Neural-network predictions for materials that may not exist (not calculations).

1. Ir(111)–PtS2 monolayer interface: ML-r²SCAN+rVV10 with HSE06 band edges (remark: this method failed a lab check) n-SBH 1.27 eV
2. amorphous Te0.6Sc0.4OxNy (N/(N+O) = 0.35): ML-r2SCAN (remark: a learned potential made the glass) formation energy per atom (ΔEf) -1.62 eV/atom
3. HgCd2Te3 [#9], Cd diffusion via vacancies, ion charge: 1, path: the easiest: ML-r²SCAN on a learned potential's paths Em 0.97 eV
4. Na4HfGe28Te21Se11 [#25], temperature: 300: ML-r²SCAN+rVV10 r2SCAN-BTE orientationally averaged lattice thermal conductivity at room temperature in the isotopically pure limit 0.98 W m-1 K-1
5. CuZnTe [P4/nmm], (001) surface: an ML model of the study of adsorption in HSE06 (starting from r²SCAN's structures) ΔE_ads(CO) at the HSE06 level -0.21 eV
6. InSiSe3 bilayer: ML-r²SCAN+rVV10 (remark: this method failed a lab check) interfacial work of separation 0.251 J/m2
7. C28H26N2O4Ti [C2]: ML-r²SCAN+rVV10 ΔEf -0.20 eV/atom
8. amorphous PbO-Bi2O3-SiO2 (36.1 mol% SiO2 and 20.5 mol% Bi2O3, balance PbO): ML-r²SCAN with HSE06's shift (remark: a learned potential made the glass; this method failed a lab check) estimated Tauc bandgap Eg 3.55 eV
9. K4Bi4Ge12Si7 [#218]: ML-r2SCAN ΔEf -0.06 eV/atom
10. amorphous SrO-Ta2O5-TiO2 (13.6 mol% Ta2O5 and 13.6 mol% TiO2, balance SrO): ML-r²SCAN+rVV10 (remark: a learned potential made the glass) formation energy per atom (E_form) -3.27 eV/atom
11. Rb2SrO2 [I4/mmm], (101) surface: ML-r2SCAN γ_surf 0.28 J/m2
12. AsH4Y(Hf2O4)(SO4)·H2O [#14], v_H: ML-HSE06 (remark: further charges may be stable) (0/-) thermodynamic transition level above the valence band edge 2.03 eV